Estimates from a network trained on simulations for real and hypothetical materials (not simulated directly)

[ML-HSE06] Be2Si2As3Sb [C2], Co atom occupying an As lattice site (CoAs) (remark: further charges may be stable): transition level above valence band (0/-1) = 0.37 eV
[ML-HSE06] PtSi3P2 [P1], C on P's site (remark: further charges may be stable): transition level above valence band (0/-1) = 0.00 eV
[ML-r²SCAN+rVV10 with HSE06 band edges] Cd3Te2Se [C2], Ge atom occupying a Cd lattice site (GeCd) (remark: further charges may be stable): transition level above valence band (0/-1) = 1.66 eV
[ML-DD-RSH-CAM] In2Se3 [Cc], Mn atom occupying an In lattice site (MnIn) (remark: further charges may be stable): transition level above valence band (0/-1) = 0.33 eV
[ML-HSE06] H11C4Br2N [P-3m1], N self-interstitial (N(i)) (remark: further charges may be stable): transition level above valence band (0/-1) = 2.60 eV
[ML-HSE06] RhP3O9 [P-1], O vacancy (remark: further charges may be stable): transition level above valence band (0/-1) = 3.40 eV
[ML-r²SCAN+rVV10 with HSE06 band edges] InAs [P6_3mc], Te atom occupying an As lattice site (TeAs) (remark: further charges may be stable): transition level above valence band (0/-1) = 0.99 eV
[ML-DD-RSH-CAM] BaAu2SnS4 [C222_1], Cr atom occupying a Sn lattice site (CrSn) (remark: further charges may be stable): transition level above valence band (0/-1) = 0.42 eV